Task: estimate the ML-r2SCAN+rVV10 result for La2 Rb3 Se6 Sn1 (space group C2/m).
Answer: formation enthalpy -1.64 eV atom⁻¹